Estimates, from a fitted model

# ML-estimated incompressibility [GPa]; ML-estimated thermal conductivity [W/(m K)]
AgCuIn1.92Ga0.08Te4: 38.8 1.7
Cr₂AlSn: 100 4.9
chromium diarsenide: 121 6.4
Li₀.₁₅Na₂.₈₅H₇Ru: 25.2 1.8
Gd2PbC [P63/mmc]: 63 9
Ag2CuIn0.95Sc0.05F7: 61 0.9
CaLuClO₂: 81 4.6
Co₂C₂: 267 15
Be₂Si₃H₂O₉: 77 6.8
Y₁₂AlZr₆ [Im3̄]: 54 1.4
CeTi₅: 79 7.2
Nb₀.₇₆Mo₀.₂₄: 191 63
SrSi₀.₈Ge₀.₂O₃: 94 1.9
germanium monoxide: 39.6 6.4
Al₂GaF₉: 37.8 7.8
CaBr₆: 9.8 0.73
LaHSO₅: 75 2.5
praseodymium borate: 120 2.7
FO₃ [P1̄]: 6.0 2.1
LiAl₀.₉₇Zn₀.₀₃: 48.3 21
MgSN₂O₅: 32.6 2.6
SiPSe: 20.6 5.2
Sc₀.₄Gd₀.₆P: 91 4.1
LiMn2P4: 81 5.1